Learned estimates of DFT results for materials that may not exist (not calculations).

Compound, Symmetry, Theory, Result
Au4 In1 Ni1, "C2/m, #12", ML-r2SCAN, unscreened free-electron (Drude) plasma energy 6.10 eV
Au1 Br3 Cs4, "Cmmm, #65", ML-HSE06, estimated Eg^dir 4.17 eV